Within ML-r²SCAN, OsGa<sub>2</sub> (#139) is found to have a total (electronic + ionic) dielectric constant of 47.2.
YZnNpO<sub>6</sub> (#12) was studied in ML-HSE, where its estimated VBM–CBM gap equals 2.67 eV.
(Pr,Te)O<sub>x</sub>-inserted amorphous SiO<sub>2</sub>/HfO<sub>2</sub> (inserted cations: 50% Pr, 50% Te) was studied in ML-r²SCAN (remark: a learned potential made the glass; this method failed a lab check; the HfO2 is largely crystalline), where its ΔV<sub>T</sub> equals -0.595 V.
Within ML-r²SCAN, Mg<sub>2</sub>BeO<sub>3</sub> (#36) (T/K = 300) is found to have a κ<sub>L</sub> (isotopically pure) of 27.5 W/(m·K).
Within ML-r²SCAN+rVV10 with HSE06 band edges, LaS(100) (Fm-3m)/SnO<sub>2</sub>(110) (P4<sub>2</sub>/mnm) (remark: this method failed a lab check) is found to have an electron injection barrier of -0.56 eV.
Ba<sub>2</sub>Cu<sub>7</sub>P<sub>20</sub>Au (#63) was studied in ML-HSEsol (remark: without LO-TO splitting), where its maximum zone-center phonon frequency (no LO-TO splitting) equals 511 1/cm.
Within ML-r²SCAN, amorphous Si73Al16La11 oxynitride with 16% N (remark: a learned potential made the glass) is found to have a formation energy per atom (ΔE<sub>f</sub>) of -2.69 eV/atom.
BaInAs (P3m1) was studied in ML-HSE06, on the structure from r²SCAN+rVV10, where its high-frequency dielectric constant (HSE06) equals 14.0.
BaHf(BO<sub>3</sub>)<sub>2</sub> (#148) was studied in ML-r²SCAN, where its high-frequency relative permittivity equals 3.16.
the Tl(10-10)/arsenene monolayer junction was studied in ML-r²SCAN+rVV10, where its unrelaxed work of separation W<sub>sep</sub> equals 0.42 J/m².
Ba2RhO3F (P21/m) was studied in ML-r²SCAN, where its modulus of rigidity (G) equals 36.9 GPa.
Within ML-r²SCAN+rVV10, La<sub>4</sub>AuAl<sub>12</sub> (#35) is found to have a formation energy of -0.50 eV/atom.
Within ML-HSE06 + SOC, In0.875Al0.125As0.1875P0.8125/AlAs0.375P0.625 on GaAs(001) (remark: this method failed a lab check) is found to have a valence band offset (In<sub>0.875</sub>Al<sub>0.125</sub>As<sub>0.1875</sub>P<sub>0.8125</sub> relative to AlAs<sub>0.375</sub>P<sub>0.625</sub>) of 0.47 eV.
An O vacancy defect (Vac<sub>O</sub>) in CsAs<sub>3</sub>O<sub>8</sub> (#15) (at the chemical potential limit most favorable to the defect) was studied in ML-r²SCAN with HSE06 band edges (remark: further charges may be stable), where its defect formation energy with E<sub>F</sub> halfway between the VBM and CBM equals 1.17 eV.
Within ML-HSE, Na<sub>8</sub>Li<sub>2</sub>CaAg<sub>4</sub>I<sub>16</sub> (#157) is found to have an estimated VBM–CBM gap of 3.79 eV.
Within ML-r²SCAN, Ce(BH<sub>4</sub>)<sub>3</sub> (#43) is found to have an isotope-pure κ<sub>ph</sub> at T = 300 K, averaged over directions (BTE, r2SCAN) of 1.69 W/(m·K).
A substitutional Sb impurity at the Ge site (Sb<sub>Ge</sub>) in ordered Ge<sub>0.3125</sub>Si<sub>0.6875</sub> (#8) (at the chemical potential limit most favorable to the defect) was studied in ML-r²SCAN with HSE06 band edges (remark: further charges may be stable), where its defect formation energy with E<sub>F</sub> halfway between the VBM and CBM equals 0.73 eV.
the interface of CdSSe (Se content 68.75%) with In<sub>0.25</sub>Al<sub>0.25</sub>Ga<sub>0.5</sub>Sb, (110) orientation, at the in-plane lattice constant of InAs was studied in ML-HSE06 + SOC (remark: this method failed a lab check), where its valence band offset (CdS<sub>0.3125</sub>Se<sub>0.6875</sub> relative to In<sub>0.25</sub>Al<sub>0.25</sub>Ga<sub>0.5</sub>Sb) equals -1.66 eV.
Ti(10-10) (P6<sub>3</sub>/mmc)/Mo(110) (Im-3m) was studied in ML-r²SCAN+rVV10 (remark: this method failed a lab check), where its work of separation W<sub>sep</sub> equals 5.05 J/m².
PdAgGa (#66) was studied in ML-r²SCAN, where its estimated VBM–CBM gap equals 0.00 eV.
Within ML-GGA-PBEsol, Fe<sub>3</sub>Ga<sub>2</sub>Si<sub>4</sub> (#183) is found to have a modulus of rigidity (G) of 102 GPa.
Within ML-r²SCAN+rVV10, a neutral Te vacancy defect (Vac<sub>Te</sub>) in InSiTe<sub>3</sub> (#162) (Te-rich growth conditions) is found to have a defect formation enthalpy ΔH<sub>f</sub> of 1.78 eV.
Within ML-r²SCAN, CuAlSiPo<sub>4</sub> (#82) is found to have a high-frequency relative permittivity of 12.7.
crystalline Pd3TaN4 on amorphous ZrO2 with 2 O/nm² between them was studied in ML-r²SCAN (remark: a learned potential made the glass; this method failed a lab check), where its effective work function (EWF) equals 4.44 eV.
Within ML-r²SCAN with HSE06 band edges, the O self-interstitial (O<sub>i</sub>) in rock salt BeO (remark: further charges may be stable) is found to have a (+1/0) donor level above the valence band of 1.03 eV.
Cs<sub>28</sub>Ni<sub>7</sub>Pt<sub>7</sub>C<sub>29</sub>Se<sub>2</sub> (#5) was studied in ML-r²SCAN+rVV10, where its estimated VBM–CBM gap equals 0.40 eV.
Within ML-r²SCAN+U, the (010) surface of FeSiO3 (C2/c) (from the bulk band edges) is found to have an ionization potential of 5.46 eV.
ErZn<sub>2</sub> (#191) was studied in ML-r²SCAN, where its incompressibility equals 77 GPa.
Within ML-r²SCAN, Hf<sub>9</sub>As<sub>2</sub>PN<sub>15</sub> (#65) is found to have an incompressibility of 226 GPa.
Within ML-HSE06 + SOC, the interface of InAlP (In content 50%) with ZnSe, (001) orientation, at the in-plane lattice constant of GaAs (remark: this method failed a lab check) is found to have a conduction band offset (ZnSe relative to In<sub>0.5</sub>Al<sub>0.5</sub>P) of -0.08 eV.
Within ML-r²SCAN+rVV10, ScNi<sub>2</sub>(110) (Fd-3m)/K<sub>2</sub>HgO<sub>2</sub>(001) (I4/mmm) (remark: this method failed a lab check) is found to have a work of separation W<sub>sep</sub> of 2.68 J/m².
Within ML-r²SCAN with HSE06 band edges, S on F's site in LiAuF4 (C2/c) (in the growth that favours it most) (remark: further charges may be stable) is found to have a defect formation energy with E<sub>F</sub> halfway between the VBM and CBM of 5.65 eV.